{"formula": "Cu1 Ga1 Se1 Te1", "sg": "Cc", "case": "for T = 300 K", "xc": "ML-r²SCAN+rVV10", "lattice thermal conductivity without isotope scattering [W/m·K]": 8.8}
{"formula": "B2 Ge1 O7 Sr2", "sg": "P-421m", "case": "for T = 300 K", "xc": "ML-r²SCAN", "lattice thermal conductivity without isotope scattering [W/m·K]": 6.2}
{"formula": "O10 Se9 Sr6 Y6 Zr2", "sg": "C2/m", "case": "for T = 300 K", "xc": "ML-r²SCAN+rVV10", "lattice thermal conductivity without isotope scattering [W/m·K]": 3.9}
{"formula": "Ag3Bi3GeS8", "sg": "R-3m", "case": "temperature: 300", "xc": "ML-r²SCAN+rVV10", "direction-averaged phonon thermal conductivity of the isotopically pure crystal at 300 K from the Boltzmann transport equation with r2SCAN [W/m·K]": 0.76}